# Approximate values from a learned model for real and hypothetical materials (not calculations)

When RhBi/silicon (001) is calculated with ML-r²SCAN, the interface energy is -0.6 J/m2.
We ran ML-r²SCAN on a (10-14)-oriented surface of GaLi2Sr2AsN2 [R3m] (from the bulk band edges) and found that its valence band maximum below the vacuum level is 2.9 eV.